Estimates, from a fitted model

# ML-estimated atomic volume [Å³]; ML-estimated heat of formation [eV/at.]; ML-estimated bulk modulus [GPa]
SrAlSiBr, 26.6, -1.1, 41.7
CeP4HO12, 13.01, -2.6, 50
BaLi2Ta2MnO8, 11.96, -2.9, 125
KH5Na6O6Cl2, 14.19, -1.6, 24.6
PrCoSn, 22.0, -0.55, 80
AsCSe3ClNF6, 18.52, -1.1, 12.6
Na2SrAsClO4, 16.24, -2.3, 47.7
Ca5Ge2SO12, 13.67, -2.8, 85
YbAs2H4NO7, 11.48, -1.6, 43.9
SrYb2NiO5, 12.42, -3.0, 133
BaAlSiS4F [C2/c], 22.0, -2.0, 44.1
SrMnO4, 14.08, -2.1, 70
Hg3GaO4F, 13.96, -1.1, 99
Bi3O7Ta, 14.67, -1.8, 82
HAgCO3, 11.09, -1.1, 36.1
K2Sb0.9Yb0.1Cl3F2, 24.9, -2.2, 17.3
Cs9Ho6NaBr27I, 36.6, -2.2, 15.3
Ag2PbC2N2, 17.83, 0.41, 29.6
KLiAs2O6, 13.59, -1.8, 45.8
K1.95Na0.05Mg2C6S6N6O3, 22.1, -0.49, 12.4
Cs1.6Na0.4H6PtO6, 12.28, -1.2, 30.1
CuAu2F8, 13.92, -1.3, 24.3
Tb6IrI10, 37.2, -1.4, 20.7
ZrIn4H7OF5, 12.79, -1.3, 30.9